Compound  Symmetry  Functional  Surface energy per unit area [J/m2]
(10-10)-oriented F5 Ta1 surface  No. 194  ML-r2SCAN+rVV10  0.14